Estimated by a model fitted to DFT

{"formula": "Al(100) grown on AgYTe2(101)", "xc": "ML-estimated r²SCAN+rVV10", "remark": "this method failed a lab check: work of separation", "work of interfacial separation [J/m2]": 0.84}
{"formula": "I-42d SiO2(100) on R-3m RbErO2(0001)", "xc": "ML-estimated r²SCAN+rVV10", "work of interfacial separation [J/m2]": 0.62}
{"formula": "TaSb2(001) grown on TiRu(110)", "xc": "ML-estimated r²SCAN+rVV10", "work of interfacial separation [J/m2]": 3.95}
{"formula": "CuInS2(110) grown on Bi2S3(100)", "xc": "ML-estimated r²SCAN+rVV10", "work of interfacial separation [J/m2]": 0.45}
{"formula": "Gd2BiO2(101) grown on V2C(111)", "xc": "ML-estimated r²SCAN+rVV10", "work of interfacial separation [J/m2]": 2.66}
{"formula": "trigonal Pr2O3(0001) grown on Sr2PdO3(001)", "xc": "ML-estimated r²SCAN+rVV10", "work of interfacial separation [J/m2]": 1.37}
{"formula": "Cr3Si(100) grown on HfB12(100)", "xc": "ML-estimated r²SCAN+rVV10", "work of interfacial separation [J/m2]": 4.63}
{"formula": "V3Si(100) grown on TiGa3(101)", "xc": "ML-estimated r²SCAN+rVV10", "work of interfacial separation [J/m2]": 3.64}
{"formula": "Co2MnGe(110) grown on NiGe(101)", "xc": "ML-estimated r²SCAN+rVV10", "work of interfacial separation [J/m2]": 3.25}
{"formula": "CrB4(101) grown on HoMg(100)", "xc": "ML-estimated r²SCAN+rVV10", "work of interfacial separation [J/m2]": 3.85}
{"formula": "ScPt3(110) grown on Ni(100)", "xc": "ML-estimated r²SCAN+rVV10", "work of interfacial separation [J/m2]": 3.96}
{"formula": "I4/mcm Nb5Si3(110) on P63/mmc Co(0001)", "xc": "ML-estimated r²SCAN+rVV10", "work of interfacial separation [J/m2]": 3.96}
{"formula": "Ce(001) on a LiAlO2(100) (γ-LiAlO2 structure) substrate", "xc": "ML-estimated r²SCAN+rVV10", "remark": "this method failed a lab check: a work of adhesion's change between two substrates", "work of separation (WoS) [J/m2]": 0.66}
{"formula": "Na2Te(110) grown on rhombohedral Al2O3(01-12)", "xc": "ML-estimated r²SCAN+rVV10", "work of interfacial separation [J/m2]": 0.51}
{"formula": "Li(110) on a LiTaO3(10−10) (lithium niobate structure) substrate", "xc": "ML-estimated r²SCAN+rVV10", "remark": "this method failed a lab check: a work of adhesion's change between two substrates", "work of separation (WoS) [J/m2]": 1.49}
{"formula": "Pm-3m SrHg(111) on R-3m B6O(0001)", "xc": "ML-estimated r²SCAN+rVV10", "remark": "this method failed a lab check: work of separation", "work of interfacial separation [J/m2]": 2.95}